Formula, Space group, Method, Surface energy σ [J/m^2]
(111)-oriented C20H18B2N2O12 surface, P-1, ML-r²SCAN+rVV10, 0.2